{"formula": "crystalline Ru gate on amorphous SiO2", "xc": "ML-r²SCAN", "remark": "a learned potential made the glass", "work of adhesion W_ad for rigid separation [J/m²]": 0.71}
{"formula": "Zr3Nb on amorphous SiO2", "xc": "ML-r²SCAN", "remark": "a learned potential made the glass", "work of adhesion W_ad for rigid separation [J/m²]": 3.11}
{"formula": "ZnRh gate on amorphous SiO2", "xc": "ML-r²SCAN", "remark": "a learned potential made the glass", "work of adhesion W_ad for rigid separation [J/m²]": 0.37}
{"formula": "largely disordered PtTi gate on amorphous HfSiO4", "xc": "ML-r²SCAN", "remark": "a learned potential made the glass", "work of adhesion W_ad for rigid separation [J/m²]": 2.80}
{"formula": "crystalline TiVC2 gate on amorphous Al2O3, with 7 interfacial O atoms per nm²", "xc": "ML-r²SCAN", "remark": "a learned potential made the glass", "work of adhesion W_ad for rigid separation [J/m²]": 2.11}
{"formula": "Zr3Pt gate on amorphous Al2O3, with 4.5 interfacial O atoms per nm²", "xc": "ML-r²SCAN", "remark": "a learned potential made the glass", "work of adhesion W_ad for rigid separation [J/m²]": 3.11}
{"formula": "crystalline RhW gate on amorphous ZrO2", "xc": "ML-r²SCAN", "remark": "a learned potential made the glass", "work of adhesion W_ad for rigid separation [J/m²]": 2.86}
{"formula": "NbRu gate on amorphous SiO2", "xc": "ML-r²SCAN", "remark": "a learned potential made the glass", "work of adhesion W_ad for rigid separation [J/m²]": 1.66}